CaSr2Se3 (space group Immm, orthorhombic) was studied in ML-r²SCAN and r²SCAN+rVV10, where its static k value equals 10.7.
Within ML-r²SCAN and r²SCAN+rVV10, Cd5SeS4 (space group P21) is found to have a static k value of 9.0.
In2MnF8 (space group P2_1/c, monoclinic) was studied in ML-r²SCAN+U and HSE06, where its static k value equals 7.6.
Within ML-r²SCAN and HSE06, In2CrTeO8 (space group Cmmm) is found to have a static k value of 16.0.
Within ML-r²SCAN, CaYAl3O7 (space group P1) is found to have a static k value of 12.0.
Within ML-r²SCAN, Sn7La9Li7Te6S21 (space group P6_3, hexagonal) is found to have a static k value of 17.9.
Within ML-r²SCAN, Ti3N4 (space group Fd-3m) is found to have a static k value of 204.
Within ML-r²SCAN+U, CoZnNbBaO6 (space group Cc, monoclinic) is found to have a static k value of 22.2.
Within ML-HSE, WBa3O6 (space group R3, rhombohedral) is found to have a static k value of 21.9.
Within ML-r²SCAN and PBEsol+U, IrNd2O5 (space group I4/m, tetragonal) is found to have a static k value of 23.8.
TaSnF7 (space group P2_1/m, monoclinic) was studied in ML-r²SCAN0, where its static k value equals 20.7.
Within ML-r²SCAN and r²SCAN+rVV10, KBCl4 (space group P2_1/m, monoclinic) is found to have a static k value of 4.59.
Within ML-r²SCAN, Ag2SrBaAs2 (space group P-3m1, trigonal) is found to have a static k value of 25.1.
Within ML-r²SCAN and r²SCAN+rVV10, Hg3AsSe4At (space group P6_3mc, hexagonal) is found to have a static k value of 17.4.
WCaS3 (space group C2, monoclinic) was studied in ML-r²SCAN and r²SCAN+rVV10, where its static k value equals 14.5.
C12H14N2O4S (space group Pc, monoclinic) was studied in ML-r²SCAN, where its static k value equals 3.97.
Within ML-r²SCAN and r²SCAN+rVV10, Bi2Sb2Te3Se3 (space group R-3, rhombohedral) is found to have a static k value of 78.
Ti2SnO6 (space group P-421m) was studied in ML-r²SCAN, where its static k value equals 98.
NiLi3O4 (space group Pmn2_1, orthorhombic) was studied in ML-r²SCAN+U and HSE06, where its static k value equals 7.0.
MnRb2I4 (space group Pbam, orthorhombic) was studied in ML-r²SCAN+U and HSE06, where its static k value equals 7.2.
Sb2O3 (space group P2_1/c, monoclinic) was studied in ML-r²SCAN and r²SCAN+rVV10, where its static k value equals 12.6.
DyO4Sb (space group Ccce, orthorhombic) was studied in ML-r²SCANh, where its static k value equals 13.7.
V2AgLiO4F4 (space group P2/c, monoclinic) was studied in ML-r²SCAN, where its static k value equals 14.3.
Ta4NiCuO12 (space group P-1, triclinic) was studied in ML-r²SCAN+U, with HSE06's ε∞, where its static k value equals 25.9.
Within ML-r²SCAN+U and HSE06, CuGd2O4 (space group I-4c2, tetragonal) is found to have a static k value of 17.1.
Within ML-r²SCAN, Tl2O2 (space group Pnma, orthorhombic) is found to have a static k value of 23.6.
Within ML-HSE, TiBaOF4 (space group Pca2_1, orthorhombic) is found to have a static k value of 14.8.
BrN3Cl (space group P2_1/m, monoclinic) was studied in ML-r²SCANh, where its static k value equals 8.5.
Within ML-r²SCAN, Sr6ScGaB6O18 (space group R-3, rhombohedral) is found to have a static k value of 10.5.
Within ML-r²SCAN+rVV10, KTiO(NO3)3 (space group P21) is found to have a static k value of 6.38.
CuMg2AlSe4 (space group Pmn21) was studied in ML-r²SCAN and r²SCAN+rVV10, where its static k value equals 7.5.
Na3SrFe2P3O12 (space group C2/c, monoclinic) was studied in ML-r²SCAN+U and HSE06, where its static k value equals 10.3.